orthorhombic BaIn4Ga2 in Cmmm by ML-DFT-r2SCAN => modulus of rigidity 16 GPa
InAs0.75P0.25/InSb interface on a (110) InAs substrate by ML-HSE06 + spin-orbit coupling (remark: this method failed a lab check) => CBO (InSb relative to InAs0.75P0.25) 0.7 eV
largely disordered AgTl on amorphous ZrO2 with 4.5 O/nm² between them by ML-DFT-r2SCAN (remark: a learned potential made the glass; this method failed a lab check) => effective work function of the metal on the dielectric 5.1 eV
orthorhombic YAl2N3 in Pmn2_1 by ML-DFT-r2SCAN (remark: without LO-TO splitting) => maximum zone-center phonon frequency (no LO-TO splitting) 811 cm-1